Approximate values: calculated results with some random noise added.

With the approximate r2SCAN functional, the activation barrier for 3D migration (upper bound) for F hopping between interstitial positions in HfSiO4 (I41/amd, no. 141, zircon-type, 1+ charge state) works out to about 2.1 eV.
For a system consisting of P_As at the Al0.5Ga0.5As/GaAs(001) interface (1.56×10¹⁴ per cm²), the approximate r2SCAN change in the band discontinuities ΔEv and ΔEc (Al0.5Ga0.5As minus GaAs) is -0.02 eV.
The table lists the approximate r2SCAN+rVV10 with HSE06 band edges φBn for CrSi2-type TaGe2(0001) on hexagonal BaAgSb(0001) (remark: this method failed a lab check: a barrier's change between two metals on one substrate) as about 0.7 eV.
Using approximate r2SCAN (Ansatz, on a learned potential's structure, mesh ang: 32), we find that the segregation energy normalised per defect for a Σ13(510) boundary in tungsten decorated with phosphorus at interstitial void 1 is -3.38 eV.
At the approximate HSE06 with spin–orbit coupling level, the valence band offset ΔEv (positive if lower in Al0.5Ga0.5As) for the GaAs0.125P0.875/Al0.5Ga0.5As heterojunction, strained to GaAs (001) is about 0.36 eV.
Using approximate HSE06, we find that the binding energy of the complex (> 0 is attractive) for neutral defects for Ga on As's site next to O on As's site in zinc-blende GaAs (F-43m) is 1.12 eV.
